Values estimated by a neural network.

With ML-r2SCAN+rVV10 with HSE06 band edges, we obtain for c-BN(100) contacted by Na(100), coincidence cell 2 (remark: this method failed a lab check) an n-type barrier height of 2.66 eV.

With ML-r²SCAN, we obtain for the (110) surface of Y2FeRh5B2 (space group P4/mbm) an E_surf of 2.08 J/m2.

With ML-HSE06+SOC, we obtain for a GaAs0.5Sb0.5/In0.1875Al0.8125As0.875Sb0.125 heterostructure, (001) orientation, at the in-plane lattice constant of InP (remark: this method failed a lab check) an electron barrier from GaAs0.5Sb0.5 into In0.1875Al0.8125As0.875Sb0.125 of 0.32 eV.

With ML-r2SCAN+rVV10, we obtain for the (21-31) surface of Y2MgGe3 (space group R-3m) an electron work function of 3.69 eV.

Calculations on Al2O3 covered by PtTa, interfacial oxygen 7 nm⁻² with ML-r²SCAN (remark: a learned potential made the glass) yield an unrelaxed work of adhesion of 2.46 J/m2.

With ML-r²SCAN, we obtain for Al4CaMg6 (space group P-6m2, No. 187) a predicted electronic band gap of 0.00 eV.

With ML-r2SCAN+rVV10, we obtain for Si31H69 glass (mass density 1.650 g cm⁻³) (remark: a learned potential made the glass) an E_form of -0.04 eV atom⁻¹.

Calculations on a Bi4Hf3Ta(0001) slab (space group R3, No. 146) with ML-r²SCAN yield an E_surf of 0.64 J/m2.